About these data: all values are estimated by a machine-learned model of the named method and are neither calculated nor measured. Some random noise has been added.

For the defect-pair binding energy for a pair of adjacent defects in monolayer WSe2 comprising an empty Se lattice site and one Si atom in place of a host Se atom (remark: all defects neutral), the surrogate HSE06 value is 0.1 eV.
With exchange and correlation described by surrogate HSE06, the neutral binding energy (referenced to the two isolated neutral defects, positive if pairing is favoured) for MgO (Fm-3m) containing the Zr_i defect and Nb on the Mg sublattice as nearest neighbours is about 3.52 eV.
For the binding energy (neutral pair relative to its separate neutral parts, positive if bound) for one Ni atom adsorbed on the sheet trapped at the V_Se defect in monolayer WSe2, the surrogate HSE06 value is about 2.7 eV.
Using surrogate HSE06, we find that the pair binding strength (energy by which the neutral pair lies below its separate neutral constituents) for tetragonal SrTiO3 containing a single Zr interstitial and an interstitial Li atom as nearest neighbours is -0.19 eV.
At the surrogate HSE06 level, the pairing energy (isolated neutral defects minus neutral pair, positive if bound) for a single Re atom replacing Al and an interstitial Ag atom in adjacent positions in the Al2O3 (R-3c) lattice is 1.4 eV.
Here the association energy (energy released on pairing, with all species neutral) for a single S interstitial as a nearest neighbour of substitutional Cu on the N site in orthorhombic Si2N2O is given by surrogate HSE06 as 4.5 eV.
The surrogate HSE06 prediction for the pair binding strength (energy by which the neutral pair lies below its separate neutral constituents) of the 1NN complex of Be occupying one Al site with the Br-on-O substitution in θ-Al2O3 is 6.4 eV.
With surrogate HSE06, the pair binding energy (neutral charge states, negative if unbound) for one Br atom in place of a host O atom in the first coordination shell of the Na_Al substitutional defect in Al2O3 (R-3c) is 7.3 eV.
Surrogate HSE06 predicts the pairing energy (isolated neutral defects minus neutral pair, positive if bound) for BeO (P63mc) with N at a site normally held by O sitting right next to C occupying one O site to be 2.3 eV.
